* Cd(0001) on delafossite-structured CuAlO2(01−12): ML-r2SCAN+rVV10 (remark: this method failed a lab check) metal–substrate work of adhesion Wa (not exceeding 2σ_metal) 0.7 J m-2
* Os(0001) on Al-ended Nb2AlC(0001) (211 MAX structure): ML-r2SCAN+rVV10 (remark: this method failed a lab check) metal–substrate work of adhesion Wa (not exceeding 2σ_metal) 4.7 J m-2
* RuAl(110) on molybdenum disilicide-structured WSi2(110): ML-r2SCAN+rVV10 (remark: this method failed a lab check) metal–substrate work of adhesion Wa (not exceeding 2σ_metal) 4.6 J m-2
* Cu(111) on scheelite-structured PbWO4(001): ML-r2SCAN+rVV10 (remark: this method failed a lab check) metal–substrate work of adhesion Wa (not exceeding 2σ_metal) 0.7 J m-2
* Cu(001) on rutile-structured SnO2(100): ML-r2SCAN+rVV10 (remark: this method failed a lab check) metal–substrate work of adhesion Wa (not exceeding 2σ_metal) 1.5 J m-2
* Sn(100) on O-terminated delafossite-structured PdCoO2(0001): ML-r2SCAN+rVV10 (remark: this method failed a lab check) metal–substrate work of adhesion Wa (not exceeding 2σ_metal) 1.2 J m-2
* Ni(001) on rutile-structured SnO2(101): ML-r2SCAN+rVV10 (remark: this method failed a lab check) metal–substrate work of adhesion Wa (not exceeding 2σ_metal) 2.6 J m-2
* Co(0001) on Si-terminated A15-structured Mo3Si(110): ML-r2SCAN+rVV10 (remark: this method failed a lab check) metal–substrate work of adhesion Wa (not exceeding 2σ_metal) 3.9 J m-2
* Hf(0001) on γ-LiAlO2-structured LiAlO2(100): ML-r2SCAN+rVV10 (remark: this method failed a lab check) metal–substrate work of adhesion Wa (not exceeding 2σ_metal) 1.2 J m-2
* CuAu(101) on TiSi2(010) (C49 type): ML-r2SCAN+rVV10 (remark: this method failed a lab check) metal–substrate work of adhesion Wa (not exceeding 2σ_metal) 2.7 J m-2
* Cu3Au(111) on MnP-structured NiGe(111): ML-r2SCAN+rVV10 (remark: this method failed a lab check) metal–substrate work of adhesion Wa (not exceeding 2σ_metal) 2.5 J m-2
* Ni(111) on rock salt-structured KCl(001): ML-r2SCAN+rVV10 (remark: this method failed a lab check) metal–substrate work of adhesion Wa (not exceeding 2σ_metal) 0.46 J m-2
* Mo(110) on Sr-terminated cubic perovskite-structured SrMoO3(001): ML-r2SCAN+rVV10 (remark: this method failed a lab check) metal–substrate work of adhesion Wa (not exceeding 2σ_metal) 1.4 J m-2
* K(110) on lithium niobate-structured LiTaO3(11−20): ML-r2SCAN+rVV10 (remark: this method failed a lab check) metal–substrate work of adhesion Wa (not exceeding 2σ_metal) 0.28 J m-2
* Sb(0001) on Ti-ended Ti2SnC(0001) (211 MAX structure): ML-r2SCAN+rVV10 (remark: this method failed a lab check) metal–substrate work of adhesion Wa (not exceeding 2σ_metal) 0.6 J m-2
* Bi(0001) on N-terminated ε-Fe2N-structured Ta2N(11−21): ML-r2SCAN+rVV10 (remark: this method failed a lab check) metal–substrate work of adhesion Wa (not exceeding 2σ_metal) 0.6 J m-2
* Rh(111) on rock salt-structured TaC(110): ML-r2SCAN+rVV10 (remark: this method failed a lab check) metal–substrate work of adhesion Wa (not exceeding 2σ_metal) 5 J m-2
* CuPd(110) on Pd2Si(11−21) (Fe2P structure): ML-r2SCAN+rVV10 (remark: this method failed a lab check) metal–substrate work of adhesion Wa (not exceeding 2σ_metal) 3.3 J m-2
* Ag(111) on MgB2(10−11) (aluminium diboride structure): ML-r2SCAN+rVV10 (remark: this method failed a lab check) metal–substrate work of adhesion Wa (not exceeding 2σ_metal) 2.0 J m-2
* Pb(111) on TiAl-terminated antiperovskite-structured Ti3AlN(001): ML-r2SCAN+rVV10 (remark: this method failed a lab check) metal–substrate work of adhesion Wa (not exceeding 2σ_metal) 0.9 J m-2
* Zr(0001) on δ-MoN-structured MoN(10−10): ML-r2SCAN+rVV10 (remark: this method failed a lab check) metal–substrate work of adhesion Wa (not exceeding 2σ_metal) 4.0 J m-2
* Zn(0001) on Mg-ended KMgF3(001) (cubic perovskite structure): ML-r2SCAN+rVV10 (remark: this method failed a lab check) metal–substrate work of adhesion Wa (not exceeding 2σ_metal) 0.36 J m-2
* Ir(001) on V-terminated cubic perovskite-structured SrVO3(001): ML-r2SCAN+rVV10 (remark: this method failed a lab check) metal–substrate work of adhesion Wa (not exceeding 2σ_metal) 2.3 J m-2
* Ni(111) on Si-ended W5Si3(110) (W5Si3 structure): ML-r2SCAN+rVV10 (remark: this method failed a lab check) metal–substrate work of adhesion Wa (not exceeding 2σ_metal) 3.8 J m-2